Estimates only: a machine-learned model predicted what each named method would give, and no value below is a calculation or measurement. Some random noise has been added.

The short answer is that the estimated HSE06 binding energy (neutral pair relative to its separate neutral parts, positive if bound) for the first-neighbour pair formed by Fe on the Ga sublattice and a vacant Zn site in crystalline InGaZnO4, with Ga and Zn ordered in rows is 1.79 eV.
The estimated HSE06 prediction for the association energy (energy released on pairing, with all species neutral) of a pair of adjacent defects in β-Ga2O3 comprising a single Ti interstitial and interstitial Cr is -0.08 eV.
We consider Ca occupying one Ga site next to interstitial Nb in GaP (remark: all defects neutral), for which the estimated HSE06 defect-pair binding energy is 2.26 eV.
For the binding energy (neutral pair relative to its separate neutral parts, positive if bound) for monoclinic HfO2 containing one Zr atom in an interstitial position and Co at an interstitial site as nearest neighbours, the estimated HSE06 value is 0.1 eV.
What does estimated HSE06 give for the neutral-state binding energy of a complex of Nb occupying one W site and the Na interstitial at nearest-neighbour separation in WS2 (P63/mmc)? about 1.5 eV.
[estimated HSE06] The complex binding energy (sum of the two neutral formation energies minus that of the neutral pair) for the nearest-neighbour configuration of interstitial Mo and Te substituting for S in zinc-blende ZnS is 0.30 eV.
Question: For the nearest-neighbour pair of a single Fe interstitial and S at an interstitial site in 4H-SiC, what is the binding energy (cost of moving the two defects far apart, all species neutral) in estimated HSE06? Answer: about 2.7 eV.
For Al2O3 (C2/m) containing an extra Hf atom between lattice sites and a single Cl interstitial as nearest neighbours (remark: all defects neutral), the defect-defect binding energy at the estimated HSE06 level of theory is about 5.6 eV.
Within the estimated HSE06 approximation, the defect-pair binding energy for zinc-blende ZnTe containing substitutional Sb on the Te site and the Au_Zn substitutional defect as nearest neighbours (remark: all defects neutral) takes the value about 0.89 eV.
Question: For an interstitial Co atom as a nearest neighbour of the Li_i defect in zinc-blende GaSb, what is the neutral-state binding energy in estimated HSE06? Answer: 0.8 eV.
With exchange and correlation described by estimated HSE06, the binding energy (separated minus paired, all defects neutral) for the Fe_i defect adjacent to P on the O sublattice in SrTiO3 (I4/mcm) is 3.0 eV.
Method: estimated HSE06; property: association energy (energy released on pairing, with all species neutral); structure: one F atom in place of a host O atom directly beside Sb on the O sublattice in litharge-type SnO; value: 1.2 eV.
Q: What is the estimated HSE06 binding energy (drop in energy from two distant neutral defects to one neutral pair) for the 1NN complex of substitutional Sb on the O site with the Sn-on-Si substitution in Si2N2O (Cmc21)? A: 0.11 eV.
Property: binding energy (separated minus paired, all defects neutral); system: the nearest-neighbour pair of an extra S atom between lattice sites and Bi at a site normally held by C in diamond; estimated HSE06 value: 2.3 eV.
With estimated HSE06, the complex binding energy (sum of the two neutral formation energies minus that of the neutral pair) for the Fe-on-Si substitution and Se at a site normally held by O on neighbouring sites in SiO2 is 2.12 eV.
